According to ML-r²SCAN, Ag<sub>4</sub>Ga<sub>3</sub>K<sub>2</sub>Te<sub>3</sub>S<sub>4</sub> [P2<sub>1</sub>2<sub>1</sub>2<sub>1</sub>, orthorhombic] has an electron effective mass of 0.59 electron masses.

At the ML-r2SCAN+rVV10 level, amorphous Ti71Bi24Si5 oxide (remark: a learned potential made the glass) shows a Young's modulus of 96 GPa.

According to ML-RPBE, the (110) surface of AlAs [F-43m] has an adsorption energy of N by RPBE of 1.24 eV.

According to ML-r2SCAN with HSE06's shift, amorphous silicon magnesium oxynitride (Mg/(Si+Mg) = 0.48, N/(N+O) = 0.12) (remark: a learned potential made the glass; this method failed a lab check) has a predicted Tauc gap of 5.48 eV.

According to ML-HSE06+SOC, the junction between InGaAs (12.5% In) and CdMgS (18.75% Cd), strained to InP (001) (remark: this method failed a lab check) has a hole barrier from the first layer into the second of 2.14 eV.

According to ML-r2SCAN+rVV10, YSbTeS2 [R3m] has a predicted band gap of 1.25 eV.

According to ML-r²SCAN, a neutral cerium vacancy defect (VCe) in Zr<sub>3</sub>CeO<sub>8</sub> [P1, triclinic] (at the Ce-rich extreme) has a formation energy of 14.92 eV.

According to ML-r2SCAN+rVV10 with HSE06 band edges, γ-Li<sub>3</sub>PO<sub>4</sub>(110)/layered LiNbO<sub>2</sub>(0001) has a valence offset (film less substrate) of -4.74 eV.